ML estimates for possibly hypothetical materials:

When the interface of BiLuO₃ with CaTiO₃ on Sr₀.₅Pb₀.₅Zr₀.₂₅Hf₀.₇₅O₃(001) is calculated with an ML model of a dielectric-dependent hybrid + SOC (remark: this method failed a lab check), the valence-band offset (BiLuO₃ minus CaTiO₃) is 0.7 eV. We ran an ML model of a dielectric-dependent hybrid + SOC on the interface of Ca₀.₅Sr₀.₅HfO₃ with AgNbO₃ on PbHfO₃(001) (remark: this method failed a lab check) and found that its valence-band offset (Sr₀.₅Ca₀.₅HfO₃ minus AgNbO₃) is -1.3 eV. When the interface of LaInO₃ with CaZrO₃ on BaSnO₃(001) is calculated with an ML model of a dielectric-dependent hybrid + SOC (remark: this method failed a lab check), the valence-band offset (LaInO₃ minus CaZrO₃) is 0.6 eV. When PbHfO3/AgNbO3 on SrHfO3(001) is calculated with an ML model of a dielectric-dependent hybrid + SOC (remark: this method failed a lab check), the valence-band offset (PbHfO₃ minus AgNbO₃) is 0.0 eV. We ran an ML model of a dielectric-dependent hybrid + SOC on the interface of β-Al₀.₂₅In₀.₅Ga₁.₂₅O₃ with β-In₀.₅Al₀.₅GaO₃ on β-Ga₂O₃(−201) (remark: this method failed a lab check) and found that its valence-band offset (β-Al₀.₂₅In₀.₅Ga₁.₂₅O₃ minus β-Al₀.₅In₀.₅GaO₃) is 0.0 eV. When the interface of LaSc₀.₂₅Ga₀.₇₅O₃ with Ag₀.₅K₀.₅TaO₃ on LaAlO₃(001) is calculated with an ML model of a dielectric-dependent hybrid + SOC (remark: this method failed a lab check), the valence-band offset (LaGa₀.₇₅Sc₀.₂₅O₃ minus K₀.₅Ag₀.₅TaO₃) is -0.5 eV. We ran an ML model of a dielectric-dependent hybrid + SOC on the interface of β-Ga₀.₅Al₁.₅O₃ with β-AlGa₀.₇₅In₀.₂₅O₃ on β-Al₀.₇₅In₀.₅Ga₀.₇₅O₃(001) (remark: this method failed a lab check) and found that its valence-band offset (β-Al₁.₅Ga₀.₅O₃ minus β-AlIn₀.₂₅Ga₀.₇₅O₃) is -0.1 eV. We ran an ML model of a dielectric-dependent hybrid + SOC on BaHf0.75Sn0.25O3/KNbO3 on KNbO3(001) (remark: this method failed a lab check) and found that its valence-band offset (BaHf₀.₇₅Sn₀.₂₅O₃ minus KNbO₃) is -0.3 eV. We ran an ML model of a dielectric-dependent hybrid + SOC on the interface of Na₀.₅K₀.₅SbO₃ with PbTi₀.₇₅Sn₀.₂₅O₃ on SrTiO₃(001) (remark: this method failed a lab check) and found that its valence-band offset (K₀.₅Na₀.₅SbO₃ minus PbSn₀.₂₅Ti₀.₇₅O₃) is -1.7 eV. We ran an ML model of a dielectric-dependent hybrid + SOC on the interface of Pb₀.₅Ba₀.₅ZrO₃ with BaTi₀.₇₅Sn₀.₂₅O₃ on BaZr₀.₂₅Ge₀.₇₅O₃(001) (remark: this method failed a lab check) and found that its valence-band offset (Ba₀.₅Pb₀.₅ZrO₃ minus BaSn₀.₂₅Ti₀.₇₅O₃) is 0.7 eV. When the interface of SrGe₀.₂₅Sn₀.₇₅O₃ with KSb₀.₂₅Ta₀.₇₅O₃ on BaSnO₃(001) is calculated with an ML model of a dielectric-dependent hybrid + SOC (remark: this method failed a lab check), the valence-band offset (SrSn₀.₇₅Ge₀.₂₅O₃ minus KTa₀.₇₅Sb₀.₂₅O₃) is -0.1 eV. When the interface of Pb₀.₅Sr₀.₅HfO₃ with PbTiO₃ on La₀.₅Bi₀.₅ScO₃(001) is calculated with an ML model of a dielectric-dependent hybrid + SOC (remark: this method failed a lab check), the valence-band offset (Sr₀.₅Pb₀.₅HfO₃ minus PbTiO₃) is -0.3 eV. When the interface of BiSc₀.₂₅Al₀.₇₅O₃ with LaAlO₃ on AgTaO₃(001) is calculated with an ML model of a dielectric-dependent hybrid + SOC (remark: this method failed a lab check), the valence-band offset (BiAl₀.₇₅Sc₀.₂₅O₃ minus LaAlO₃) is 0.7 eV. We ran an ML model of a dielectric-dependent hybrid + SOC on the interface of Pb₀.₅Ba₀.₅HfO₃ with LaSc₀.₇₅Al₀.₂₅O₃ on CaZrO₃(001) (remark: this method failed a lab check) and found that its valence-band offset (Ba₀.₅Pb₀.₅HfO₃ minus LaAl₀.₂₅Sc₀.₇₅O₃) is 0.4 eV. We ran an ML model of a dielectric-dependent hybrid + SOC on the interface of LaScO₃ with Na₀.₅K₀.₅SbO₃ on LaScO₃(001) (remark: this method failed a lab check) and found that its valence-band offset (LaScO₃ minus K₀.₅Na₀.₅SbO₃) is 0.3 eV. When the interface of Bi₀.₅Y₀.₅ScO₃ with KNbO₃ on SrZrO₃(001) is calculated with an ML model of a dielectric-dependent hybrid + SOC (remark: this method failed a lab check), the valence-band offset (Y₀.₅Bi₀.₅ScO₃ minus KNbO₃) is 0.4 eV.